Q: What does ML-r²SCAN+U shifted to the HSE06 gap give for BiGa<sub>2</sub>GdSrO<sub>8</sub> (P-1)?
A: The direct-transition absorption coefficient α(589 nm) is 0.0 per μm.

Q: What does ML-r²SCAN+rVV10 shifted to the HSE06 gap give for Cs2SnI2Cl2 (I4/mmm)?
A: The direct-transition absorption coefficient α(589 nm) is 2.6 per μm.

Q: What does ML-r²SCAN+rVV10 shifted to the HSE06 gap give for Sb<sub>11</sub>H<sub>15</sub>F<sub>3</sub>O<sub>7</sub> (P-1)?
A: The direct-transition absorption coefficient α(589 nm) is 0.0 per μm.

Q: What does ML-r²SCAN+rVV10 shifted to the HSE06 gap give for C<sub>10</sub>H<sub>10</sub>O<sub>3</sub> (P-1)?
A: The direct-transition absorption coefficient α(589 nm) is 0.0 per μm.

Q: What does ML-r²SCAN+U shifted to the HSE06 gap give for ZrAs2PtO6 (P1)?
A: The direct-transition absorption coefficient α(589 nm) is 0.0 per μm.

Q: What does ML-r²SCAN+U+rVV10 shifted to the HSE06 gap give for S<sub>4</sub>H<sub>14</sub>Cl<sub>2</sub>O<sub>10</sub>Te<sub>2</sub>V<sub>2</sub> (P-1)?
A: The direct-transition absorption coefficient α(589 nm) is 0.0 per μm.

Task: estimate the ML-r²SCAN shifted to the HSE06 gap result for double perovskite Ca2O6ScTa.
Answer: direct-transition absorption coefficient α(589 nm) 0.0 per μm

Task: estimate the ML-r²SCAN+rVV10 shifted to the HSE06 gap result for InRb<sub>3</sub>Cs<sub>8</sub>I<sub>2</sub>Cl<sub>12</sub> (P4/mmm).
Answer: direct-transition absorption coefficient α(589 nm) 0.0 per μm

Task: estimate the ML-r²SCAN shifted to the HSE06 gap result for LiBiOS (P21).
Answer: direct-transition absorption coefficient α(589 nm) 0.1 per μm

Q: What does ML-r²SCAN+U+rVV10 shifted to the HSE06 gap give for IrCrBr<sub>6</sub> (C2)?
A: The direct-transition absorption coefficient α(589 nm) is 0.0 per μm.

Task: estimate the ML-r²SCAN+rVV10 shifted to the HSE06 gap result for H<sub>6</sub>O<sub>2</sub>TiF<sub>6</sub> (P321).
Answer: direct-transition absorption coefficient α(589 nm) 0.0 per μm

Task: estimate the ML-r²SCAN+rVV10 shifted to the HSE06 gap result for AsBr5Fr2 (#107).
Answer: direct-transition absorption coefficient α(589 nm) 0.0 per μm